The ML-estimated C44 of NNbTa is usually quoted as 140 GPa.
The ML-estimated C44 of Sr0.69As0.31 is usually quoted as 36 GPa.
The ML-estimated C44 of Rb₂SCl₆ [Fm3̄m] is usually quoted as 6.2 GPa.